{"formula": "TiNbSi", "sg": "F-43m", "xc": "ML-HSE06 hybrid DFT", "predicted energy gap [eV]": 0.00}
{"formula": "BiSc12Cd3Te16", "sg": "I-43m", "xc": "ML-HSEsol", "predicted energy gap [eV]": 0.00}
{"formula": "Bi3AsSe3", "sg": "P21/m", "xc": "ML-DD-r2SCANH with spin-orbit coupling", "predicted energy gap [eV]": 0.38}
{"formula": "LuV2ZnCu5O11", "sg": "I-4", "xc": "ML-HSE06 hybrid DFT", "predicted energy gap [eV]": 1.25}